orthorhombic Ho4MgS2 (holmium magnesium sulfide) (#63) was studied in ML-r2SCAN meta-GGA (remark: 4f levels left out), where its predicted band gap equals 0.00 eV.
Within ML-r2SCAN meta-GGA, tetragonal intermetallic TaFe5Rh2 (#115) is found to have a predicted band gap of 0.00 eV.